La4Sc2Ge3Pd3Rh12 (R3m) by ML-r²SCAN => estimated VBM–CBM gap 0.00 eV
film of Ni2Si on AlGaN2(000-1) by ML-r²SCAN with HSE06 band edges (remark: this method failed a lab check) => Schottky barrier Φn 1.82 eV
P4/nmm BaHBr(001)/I-4 Cu2ZnSnS4(001), coincidence cell 2 by ML-r²SCAN+rVV10 (remark: this method failed a lab check) => work of separation 0.49 J/m2
BaBe4O5 (C2), (001) surface by an ML model of the study of adsorption in HSE06 (starting from r²SCAN's structures) => hybrid-DFT (HSE06) adsorption energy for *F 0.86 eV
Na8As2S (C2/m) by ML-r²SCAN => hole mass 1.12 m_e
SrGeO4H2 (I-42d), (211) facet, from the bulk band edges by ML-r²SCAN => ionization energy 7.05 eV
GaAs0.25P0.75/In0.125Ga0.875As on GaAs(001) by ML-HSE06+SOC (remark: this method failed a lab check) => ΔEv (GaAs0.25P0.75 relative to In0.125Ga0.875As) -0.26 eV
Al0.5Ga0.5As0.125P0.875–AlP heterointerface grown on GaAs(110) by ML-HSE06+SOC (remark: this method failed a lab check) => ΔEc (AlP relative to Al0.5Ga0.5As0.125P0.875) -0.28 eV
In0.375Al0.625As/Al0.6875Ga0.3125Sb on In0.875Al0.125As(001) by ML-HSE06+SOC (remark: this method failed a lab check) => ΔEc (Al0.6875Ga0.3125Sb relative to In0.375Al0.625As) 0.54 eV
Ta3Au on Ge(111) by ML-r²SCAN => interface energy E_int 0.73 J/m2
Tl8YBi7O16 (P2), (101) facet by ML-PBEsol => ionization energy 4.67 eV
Pu2Co3Si (P63/mmc), (10-11) surface by ML-r²SCAN => surface energy σ 1.60 J/m2
YB6 (Pm-3m) by ML-r²SCAN => bulk elastic modulus 179 GPa
film of crystalline AlMo on amorphous HfO2 by ML-r²SCAN (remark: a learned potential made the glass; this method failed a lab check) => effective work function 3.74 eV
MgNi5As2 (C2/m), (20-1) facet by ML-RPBE => DFT (RPBE) adsorption energy for H* -0.45 eV
P-3m1 TiSe2(0001)/Fm-3m Cu(110) by ML-r²SCAN+rVV10 (remark: this method failed a lab check) => work of separation 1.31 J/m2
RbLa5ZrTi6O22 (C2/c) by ML-PBEsol => electronic part of the relative permittivity (εel) 5.31
Li2Al4AsC18 (I-4c2), (001) facet by an ML model of the study of adsorption in HSE06 (starting from r²SCAN's structures) => E_ads of OH (HSE06) -0.14 eV
NaHoP2O7 (P2_1/c) by ML-r²SCAN => electronic part of the relative permittivity at the r²SCAN level 2.53
CdGeP2 (I-42d), P on Cd's site, in the growth that favours it most by ML-r²SCAN with HSE06 band edges (remark: further charges may be stable) => midgap formation energy 2.07 eV
amorphous hafnium aluminum indium oxynitride (Hf0.64Al0.23In0.13O0.728N0.728) by ML-r²SCAN (remark: a learned potential made the glass) => static dielectric constant 21.0
Fe5Al4Si (R-3m), (11-23) facet by ML-r²SCAN => surface energy σ 1.84 J/m2
a-Si–Hf–Ca–O–N (25.9 at.% Si, 5.9 at.% Hf, 5.2 at.% Ca, 51 at.% O and 12 at.% N) by ML-r²SCAN with HSE06's shift (remark: a learned potential made the glass; this method failed a lab check) => estimated Tauc optical gap 5.06 eV
Mn2Tl2Ga6Ge5Te18 (P2_1/m) by ML-HSE06 => estimated VBM–CBM gap 0.88 eV
SeSi2O7 (P2/c) by ML-r²SCAN+U+rVV10 => E_f -1.98 eV atom⁻¹
Mg4S3TeO16 (P2), (001) facet by ML-r²SCAN => surface energy σ 0.57 J/m2
amorphous silicon calcium oxynitride (Si0.63Ca0.37O0.668N0.642) by ML-r²SCAN with HSE06's shift (remark: a learned potential made the glass; this method failed a lab check) => estimated Tauc optical gap 4.95 eV
amorphous Te0.46Se0.28Ga0.26 by ML-r²SCAN with HSE06's shift (remark: a learned potential made the glass; this method failed a lab check) => estimated Tauc optical gap 0.82 eV
PbZr0.75Sn0.25O3–Y0.5Bi0.5ScO3 heterointerface grown on SrSnO3(001) by an ML model of a dielectric-dependent hybrid+SOC (remark: this method failed a lab check) => ΔEc (Y0.5Bi0.5ScO3 relative to PbZr0.75Sn0.25O3) 0.95 eV
osmium in tantalum at 900 K by ML-r²SCAN => Gibbs energy of GB segregation -0.36 eV
TmZn9Cu2Ni7Mo2 (Pm) by ML-r²SCAN, quasi-harmonic to first order => r²SCAN orientation-averaged coefficient of linear thermal expansion at 300 K 13.0 ×10⁻⁶ K⁻¹
amorphous Zr9Ta45Se46 by ML-r²SCAN+rVV10 (remark: a learned potential made the glass) => tensile modulus 79 GPa